# Machine-learning estimates (not calculations)

With ML-r²SCAN+rVV10, we obtain for amorphous Ga51S19Se30 (remark: a learned potential made the glass) a density of 4.5 g/cm³.

Calculations on amorphous Si59Al41 oxynitride with 22% N with ML-r²SCAN+rVV10 (remark: a learned potential made the glass) yield a density of 2.8 g/cm³.

With ML-r2SCAN meta-GGA, we obtain for amorphous Ni0.59Cu0.21P0.11Al0.09 (remark: a learned potential made the glass) a density of 8.0 g/cm³.

With ML-r²SCAN+rVV10, we obtain for amorphous Ta89Zn11 oxide (remark: a learned potential made the glass) a density of 7.5 g/cm³.

Calculations on amorphous Si72Zr17Bi11 oxynitride with 49% N with ML-r²SCAN+rVV10 (remark: a learned potential made the glass) yield a density of 3.9 g/cm³.

With ML-r²SCAN+rVV10, we obtain for amorphous BaMgOx (Ba:Mg = 77:23) (remark: a learned potential made the glass) a density of 5.2 g/cm³.

Calculations on amorphous Zn0.43Ge0.25Ga0.22Zr0.1O1.46 with ML-r²SCAN+rVV10 (remark: a learned potential made the glass) yield a density of 5.1 g/cm³.

Calculations on amorphous Se0.72Sb0.15Ge0.13 with ML-r²SCAN+rVV10 (remark: a learned potential made the glass) yield a density of 4.6 g/cm³.

With ML-r²SCAN+rVV10, we obtain for amorphous Ag0.58Si0.42 (remark: a learned potential made the glass) a density of 7.1 g/cm³.

With ML-r²SCAN+rVV10, we obtain for amorphous Al0.38Zn0.38Sn0.24O1.43 (remark: a learned potential made the glass) a density of 5.0 g/cm³.

Calculations on amorphous Mg0.56Ti0.29Y0.15O1.36 with ML-r²SCAN+rVV10 (remark: a learned potential made the glass) yield a density of 3.8 g/cm³.

Calculations on amorphous Ni0.53Hf0.41Ti0.06 with ML-r2SCAN meta-GGA (remark: a learned potential made the glass) yield a density of 11.8 g/cm³.

Calculations on amorphous Se0.95Zr0.05 with ML-r²SCAN+rVV10 (remark: a learned potential made the glass) yield a density of 4.3 g/cm³.

Calculations on amorphous indium boron oxynitride (In0.84B0.16O1.39N0.073) with ML-r²SCAN+rVV10 (remark: a learned potential made the glass) yield a density of 6.4 g/cm³.

Calculations on amorphous Se0.64Sb0.29Si0.07 with ML-r²SCAN+rVV10 (remark: a learned potential made the glass) yield a density of 4.8 g/cm³.

Calculations on amorphous Ta0.45Nb0.39Mo0.16 with ML-r2SCAN meta-GGA (remark: a learned potential made the glass) yield a density of 12.2 g/cm³.

With ML-r²SCAN+rVV10, we obtain for amorphous Si0.69Sr0.13Al0.11Zr0.07O1.81 (remark: a learned potential made the glass) a density of 2.8 g/cm³.

With ML-r²SCAN+rVV10, we obtain for amorphous Al0.59Ta0.17Sr0.13Si0.11O1.66 (remark: a learned potential made the glass) a density of 4.3 g/cm³.

Calculations on amorphous hafnium yttrium oxynitride (Hf0.62Y0.38O0.831N0.653) with ML-r²SCAN+rVV10 (remark: a learned potential made the glass) yield a density of 8.0 g/cm³.

With ML-r²SCAN+rVV10, we obtain for amorphous Zn0.59Ga0.17In0.13Ge0.11O1.26 (remark: a learned potential made the glass) a density of 5.5 g/cm³.

With ML-r2SCAN meta-GGA, we obtain for amorphous Au0.43Ti0.32Al0.25 (remark: a learned potential made the glass) a density of 10.5 g/cm³.

Calculations on amorphous Al0.6Zr0.2Hf0.2O1.7 with ML-r²SCAN+rVV10 (remark: a learned potential made the glass) yield a density of 5.2 g/cm³.

Calculations on amorphous W0.56Al0.4P0.04O2.38 with ML-r²SCAN+rVV10 (remark: a learned potential made the glass) yield a density of 4.7 g/cm³.

Calculations on amorphous Ga0.63Hf0.37O1.69 with ML-r²SCAN+rVV10 (remark: a learned potential made the glass) yield a density of 6.9 g/cm³.

Calculations on amorphous Hf70Si27La3 oxide with ML-r²SCAN+rVV10 (remark: a learned potential made the glass) yield a density of 7.4 g/cm³.

Calculations on amorphous Ni31Lu58Ta11 with ML-r2SCAN meta-GGA (remark: a learned potential made the glass) yield a density of 11.8 g/cm³.

Calculations on amorphous W63N26Zn11 with ML-r2SCAN meta-GGA (remark: a learned potential made the glass) yield a density of 15.5 g/cm³.

With ML-r2SCAN meta-GGA, we obtain for amorphous Fe59Ni18Ga23 (remark: a learned potential made the glass) a density of 8.0 g/cm³.

With ML-r²SCAN+rVV10, we obtain for amorphous Al49Si47Ti4 oxide (remark: a learned potential made the glass) a density of 2.7 g/cm³.

Calculations on amorphous Ti0.43Ge0.41Zn0.16O1.84 with ML-r²SCAN+rVV10 (remark: a learned potential made the glass) yield a density of 4.2 g/cm³.

Calculations on amorphous Ni84Te16 oxide with ML-r²SCAN+rVV10 (remark: a learned potential made the glass) yield a density of 5.6 g/cm³.

Calculations on amorphous Co0.49Ca0.42Y0.09 with ML-r2SCAN meta-GGA (remark: a learned potential made the glass) yield a density of 3.6 g/cm³.